Surrogate-model predictions

| Compound | Symmetry | Case | Method | Remark | Result |
|---|---|---|---|---|---|
| wurtzite BeO | P63mc | B on Be's site next to Cl on O's site | ML-estimated hybrid DFT (HSE06) | - | binding energy (positive if they attract) (between neutral defects) 4.67 eV |
| antiferrodistortive STO | - | aluminum–magnesium defect pair (Al_Ti–Mg_Sr) | surrogate hybrid DFT (HSE06) | - | binding energy (positive if they attract) (Fermi level at the host's own trapped hole's level) 0.14 eV |
| 3C-silicon carbide | F-43m | chlorine–manganese defect pair (Cl_C–Mn_i) | ML-estimated hybrid DFT (HSE06) | - | binding energy (positive if they attract) (Fermi level at the valence band's top) -2.69 eV |
| hafnia | P2_1/c | diffusion of the Br_O-Vac_O complex, monoclinic, q = +3 | ML-estimated hybrid DFT (HSE06) | - | migration barrier 2.37 eV |
| CuAu-type In0.5Ga0.5As | - | silicon–yttrium defect pair (Si_In–Y_Ga), alloy in an ordered configuration | estimated hybrid DFT (HSE06) | - | binding energy (positive if they attract) (Fermi level at mid-gap) 0.17 eV |
| zinc(II) selenide | - | diffusion of the Ni_Zn-Vac_Zn complex, q = -3 | surrogate DFT (r2SCAN) | - | migration barrier 1.22 eV |
| ceria (CeO2) | Fm-3m | interstitial Cu next to interstitial Na | surrogate hybrid DFT (HSE06) | - | binding energy (positive if they attract) (Cu_i(+3) + Na_i(+1) → Cu_i–Na_i(+4)) -0.08 eV |
| β-Ga2O3 | C2/m | Na on Ga's site next to Zr on Ga's site | estimated hybrid DFT (HSE06) | shallow levels aren't counted | transition level above valence band (+1/0) 0.76 eV |
| nickel monosilicide | Pnma | diffusion of the Li_Ni-Vac_Ni complex, orthorhombic | ML-estimated DFT (r2SCAN) | - | migration barrier 2.35 eV |
| α-aluminum oxide | R-3c | nitrogen–scandium defect pair (N_O–Sc_Al) | ML-estimated hybrid DFT (HSE06) | - | binding energy (positive if they attract) (N_O(+1) + Sc_Al(0) → N_O–Sc_Al(+1)) 0.38 eV |
| cubic diamond (carbon) | - | antimony–silicon defect pair (Sb_C–Si_C) | estimated hybrid DFT (HSE06) | - | binding energy (positive if they attract) (Fermi level at mid-gap) -2.56 eV |
| gallium(III) nitride | - | scandium–manganese defect pair (Sc_Ga–Mn_i) | surrogate hybrid DFT (HSE06) | shallow levels aren't counted | transition level above valence band (+1/0) 2.29 eV |